According to ML-r2SCAN+rVV10, Cs5Ba6Sn3Te12O3 (I4/m) has a hole effective mass m$_h$* in the (001) plane of 3.3 m₀.
At the ML-r2SCAN+U level, trigonal MnBa$_2$GeO$_6$ (#164) shows a hole effective mass m$_h$* in the (001) plane of 2.96 m₀.
At the ML-r2SCAN+rVV10 level, rhombohedral ordered Mg$_{0.5}$Cd$_{0.5}$Se (#160) shows a hole effective mass m$_h$* in the (001) plane of 0.77 m₀.
At the ML-r²SCAN level, rhombohedral RbZn$_2$BO$_3$Br$_2$ (#155) shows a hole effective mass m$_h$* in the (001) plane of 2.33 m₀.
According to ML-r2SCAN+rVV10, RbSrPaSe4 (I4mm) has a hole effective mass m$_h$* in the (001) plane of 0.83 m₀.
At the ML-r2SCAN+rVV10 level, trigonal lanthanum rhodium bromide (La$_6$RhBr$_{11}$) (#156) shows a hole effective mass m$_h$* in the (001) plane of 4.4 m₀.
According to ML-r²SCAN, trigonal ordered MgTa$_{0.5}$Nb$_{0.5}$O$_3$ (#143) has a hole effective mass m$_h$* in the (001) plane of 5.0 m₀.
At the ML-r2SCAN+U level, tetragonal IrOF (#92) shows a hole effective mass m$_h$* in the (001) plane of 3.4 m₀.
At the ML-r²SCAN level, tetragonal NaBaSF (#129) shows a hole effective mass m$_h$* in the (001) plane of 1.48 m₀.
According to ML-r²SCAN, trigonal MgSr$_2$BaGe$_2$O$_8$ (#164) has a hole effective mass m$_h$* in the (001) plane of 5.0 m₀.
At the ML-r²SCAN level, trigonal bismuth ruthenium fluoride (BiRuF$_6$) (#163) shows a hole effective mass m$_h$* in the (001) plane of 15.1 m₀.
According to ML-r²SCAN, tetragonal zinc aluminum telluride (ZnAl$_2$Te$_4$) (#121) has a hole effective mass m$_h$* in the (001) plane of 0.50 m₀.
According to ML-r²SCAN, SrZn(BO3)F (P-6) has a hole effective mass m$_h$* in the (001) plane of 2.54 m₀.
According to ML-r2SCAN+rVV10, rhombohedral InMg$_2$SbTe$_2$ (#160) has a hole effective mass m$_h$* in the (001) plane of 0.41 m₀.
At the ML-r2SCAN+rVV10 level, rhombohedral IrS$_2$H (#160) shows a hole effective mass m$_h$* in the (001) plane of 1.15 m₀.
At the ML-r2SCAN+rVV10 level, tetragonal ordered Mg$_{0.2}$Zn$_{0.8}$Te (#119) shows a hole effective mass m$_h$* in the (001) plane of 0.58 m₀.